Surrogate-model predictions

formula & space group & case & theory & result \\
\hline
monoclinic HfO2 & P21/c & Mg replacing a Hf atom paired with a Na_i interstitial & ML-estimated HSE06 & binding energy (Fermi level at the host's own trapped hole's level) 0.02 eV \\
4H-SiC & - & substitutional N on the Si site immediately neighbouring P occupying one C site & ML-HSE06 & pair binding energy (N_Si(-1) + P_C(+1) → N_Si–P_C(0)) 2.16 eV \\